Estimated by a model fitted to DFT

h-BN, complex of antisite B on the N sublattice and Cr in an interstitial position (B(N)–Cr(i)) by estimated HSE06 hybrid DFT (remark: shallow levels aren't counted) → transition level above valence band (+1/0) 2.59 eV
monoclinic HfO2 in No. 14, complex of Cr in an interstitial position and H in an interstitial position (Cr(i)–H(i)) by ML-estimated HSE06 hybrid DFT → binding energy (positive if they attract) (Cr_i(0) + H_i(+1) → Cr_i–H_i(+1)) 0.45 eV